Surrogate-model predictions

Formula; Method; Remark; Separation work [J m-2]
hexagonal Ru (10-10)/orthorhombic Nb5B6 (010); ML-predicted r2SCAN+rVV10; -; 5.5
R-3m Sb(0001) on Pna21 CdP2(100); ML-predicted r2SCAN+rVV10; this method failed a lab check: work of separation; 0.5